For orthorhombic Cs₃LaW₃O₁₂ (Pnma), the room-temperature ML-estimated band gap energy is 4.10 electron volts.
At ambient conditions the ML-estimated band gap of Na4CdGe2Se6 is 2.70 eV.
rhombohedral Bi₂Te₁.₁₂S₁.₈₈ (R3̄m) / ML-estimated bandgap / 0.09 eV
The ML-estimated band gap E_g of RbAlSe2 is 3.11 electron-volts.
entry: CdBi₂S₃.₈₅Se₀.₁₅ | ML-estimated fundamental band gap | 1.2 eV
Quick answer: Cs4HgSe3.88S0.12HO0.5 has a room-temperature ML-estimated band gap E_g of 2.05 electronvolts.
Properties of orthorhombic Ca₉Co₂Cl₈C₄ (Cmcm)
ML-estimated band gap energy: 0.9 eV
Key facts about C₁₁.₉₅B₀.₀₅H₁₁Cl₃CoN₆
• ML-estimated band gap: 3.1 electronvolts
Product: Cu₂CdSnS₁.₈₆Se₂.₁₄
ML-estimated forbidden gap: 1.08 electronvolts
Parameter used for CsPbI₂.₄₇Br₀.₅₃ — ML-estimated band gap: 1.99 electron volts
Caption: Ge2Bi2O2Se3 unit cell. ML-estimated bandgap: 0.98 eV.
Hint: Sr₃Ca₂Al₅Ge₃H₁₃ has an ML-estimated band gap of 1.29 electron-volts.
entry: Ba₂TiMnS₆ | ML-estimated band gap energy | 1.32 electron volts
TbCsTe₂ sample notes — ML-estimated band gap should be 1.78 eV.
props['K₃Y₃ZrP₂S₁₃']['ML-estimated band gap'] = '3.53 eV'
Summary
Ce₂TeSe₂
ML-estimated bandgap: 1.53 eV